# Surrogate-model predictions for known or invented materials (not simulated directly)

With ML-DD-RSH-CAM, we obtain for Ho on Ca's site in Ca4Si2O7F2 [P21/c] (remark: further charges may be stable; 4f levels left out) a donor level (+1/0) above E_v of 7.54 eV.

With ML-DFT-r2SCAN, we obtain for the Au impurity in Cu at T = 600 K a ΔG_seg at grain boundaries of -0.33 eV.

Calculations on Cr3Nb3N [Fd-3m] with ML-DFT-r2SCAN yield a B_0 of 221 GPa.

With ML-r2SCAN+rVV10 with HSE06 band edges, we obtain for the palladium monosilicide (011)/KHgF3 (100) contact (remark: this method failed a lab check) an electron Schottky barrier of 0.11 eV.

With ML-DFT-HSE06, we obtain for the (100) surface of Zn2SnO4 [C2/m] (from the bulk band edges) an E_vac − E_VBM of 7.26 eV.

Calculations on a Ga3AlLu9BC3(210) slab [P4/mmm] with ML-DFT-r2SCAN yield a WF of 3.21 eV.

With ML-r2SCAN on a learned potential's paths, we obtain for C hopping between interstitial positions in GaTi4C2 [Cmcm] (path: the easiest) a migration barrier E_m of 1.28 eV.

With ML-r2SCAN on a learned potential's paths, we obtain for vacancy-mediated Mn self-diffusion in CoMnGe [P4/nmm] (path: the easiest) a migration barrier E_m of 1.22 eV.

Calculations on Cd0.75Hg0.25Se/Ga0.25Al0.75Sb, coherently strained to (110)-oriented AlAs0.25Sb0.75 with ML-HSE06 + spin-orbit coupling (remark: this method failed a lab check) yield a conduction band offset E_c(Al0.75Ga0.25Sb) − E_c(Hg0.25Cd0.75Se) of 1.33 eV.

With ML-DFT-r2SCAN, we obtain for a neutral vacant O site in RhCr2NaO8 [C2/m] (O-rich chemical potentials) a defect formation energy of 2.79 eV.

Calculations on a substitutional Cl impurity at the O site in GaCuO2 [R-3m] with ML-DFT-HSE06 (remark: further charges may be stable) yield a donor level (+1/0) above E_v of 2.34 eV.

With ML-DFT-r2SCAN, we obtain for Zn16AuZr2 [R3m] a predicted band gap of 0.00 eV.

With ML-r2SCAN+rVV10, we obtain for monolayer SnS on Ni(111) a work per unit area to rigidly separate the interface of 1.68 J/m^2.

With ML-DFT-r2SCAN, we obtain for Cu2MgTiO4 [C2/c] (remark: without LO-TO splitting) a highest Γ-point phonon frequency of 749 1/cm.

Calculations on Nb5MgKTe2O18 [P21/c] with ML-DFT-r2SCAN yield an electron effective mass of 2.52 m₀.

Calculations on Pd(111) on B-ended AlB2(0001) (aluminium diboride structure) with ML-r2SCAN+rVV10 (remark: this method failed a lab check) yield an ideal work of separation (W_sep) of 4.11 J/m^2.

With ML-DFT-r2SCAN, we obtain for the (10-10) surface of HfTi3Al3 [P63/m] a WF of 4.06 eV.

With ML-DD-RSH-CAM, we obtain for a substitutional F impurity at the O site in zinc-blende ZnO (remark: further charges may be stable) a donor level (+1/0) above E_v of 3.69 eV.

Calculations on Bi4Ta3IO16 [P1] with ML-DFT-HSE06 yield an ε_inf of 5.15.

With ML-DFT-r2SCAN, we obtain for a Ga7ScAs8(110) slab [F-43m] a γ_surf of 0.65 J/m^2.

Calculations on AgPd9Zr2 [P4/mmm] with ML-DFT-r2SCAN yield a G-modulus of 67 GPa.

With ML-DFT-r2SCAN, we obtain for (Sc,In)O_x-inserted amorphous SiO2/HfO2 (inserted cations: 50% Sc, 50% In) (remark: a learned potential made the glass; this method failed a lab check; the HfO2 is largely crystalline) a threshold voltage shift of -0.118 V.

With ML-r2SCAN+U and HSE06, we obtain for ZnBa2F6 [P42/mnm] an ε(0) of 10.1.

With ML-r2SCAN+rVV10, we obtain for SiAlBOxNy glass (Si:Al:B = 78:14:8, O:N = 74:26) (remark: a learned potential made the glass) an elastic modulus of 108 GPa.